These calculated values have been blurred a little, so none is exact

- HfZrO4 (space group Pc), Ga on the Hf sublattice paired with the W-on-Hf substitution at nearest-neighbour distance, an ordered alloy: approximate HSE06 (remark: a level of Ga_Hf–W_Hf may be missing) stabilization energy of the pair in Ga_Hf(-1) + W_Hf(0) → Ga_Hf–W_Hf(-1) -0.02 eV
- silicon, nearest-neighbor pair of a Si atom at an interstitial site and Ga replacing a Si atom: approximate HSE06 (remark: Ga_Si–Si_i(+1) has rearranged away from the named sites) binding energy for E_F pinned at the valence band's top 1.94 eV
- monoclinic HfO2, single Ti atom replacing Hf with the Sn-on-Hf substitution as its nearest neighbour: approximate HSE06 defect-pair binding energy for Sn_Hf(-2) + Ti_Hf(-1) → Sn_Hf–Ti_Hf(-3) 0.01 eV
- m-ZrO2, nearest-neighbour pair of a single Nb atom replacing Zr and H at an interstitial site: approximate HSE06 charge-conserving binding energy for Nb_Zr(+1) + H_i(+1) → Nb_Zr–H_i(+2) -0.19 eV
- bulk 2H-MoS2, Cl on S's site next to F on S's site: approximate HSE06 binding energy in the neutral charge state -0.03 eV
- alpha-quartz SiO2, complex of As at a Si site and Ga on the Si site: approximate HSE06 binding energy for E_F pinned at the valence band's top 0.57 eV
- rutile TiO2, Ga at a Ti site paired with Nb substituting for Ti: approximate HSE06 (remark: sensitive to the host's soft mode) fixed-charge binding energy (q = +1) 0.09 eV
- α-Al2O3, one F atom in place of a host O atom and the Cl-on-O substitution side by side: approximate HSE06 binding energy with pair and constituents neutral 2 eV
- β-Ga2O3, Ge_Ga-N_O pair: approximate HSE06 binding energy with the Fermi level at mid-gap 0.54 eV
- wurtzite GaN (space group P63mc), Sn on the Ga site paired with interstitial H: approximate HSE06 binding energy (positive if they attract) (Sn_Ga(+1) + H_i(+1) → Sn_Ga–H_i(+2)) -0.34 eV
- 4H-SiC (space group P63mc), S_C substitution next to substitutional Si on the C sublattice: approximate HSE06 energy gain upon S_C(+1) + Si_C(0) → S_C–Si_C(+1) -0.13 eV
- bixbyite In2O3 (space group Ia-3), F interstitial beside a Zr_In substitution: approximate HSE06 (remark: F_i can rearrange into a lower defect) binding energy (Fermi level at mid-gap) 0.78 eV
- hafnon (HfSiO4), single Ti atom replacing Hf with an empty O lattice site as its nearest neighbour: approximate HSE06 binding energy of the complex formed via Ti_Hf(0) + v_O(0) → Ti_Hf–v_O(0) 0.41 eV
- bulk hexagonal BN, B at a site normally held by N and the B_N substitutional defect on neighbouring sites: approximate HSE06 binding energy of the -1 complex 2.7 eV
- cubic CdTe, vacancy on the Cd sublattice and P at a site normally held by Te on neighbouring sites: approximate HSE06 (remark: the host may rearrange around P_Te–v_Cd(-1); P_Te–v_Cd can rearrange into a lower defect) energy released by the reaction P_Te(-1) + v_Cd(0) → P_Te–v_Cd(-1) 0.53 eV
- fluorite CaF2, La on Ca's site next to Y on Ca's site: approximate HSE06 stabilization energy of the pair in La_Ca(0) + Y_Ca(+1) → La_Ca–Y_Ca(+1) 0.37 eV